ML-HSE06 predicts that monoclinic AgGaVF6 [C2/c, monoclinic] has an electronic polarisability of 9 Å³ per formula unit.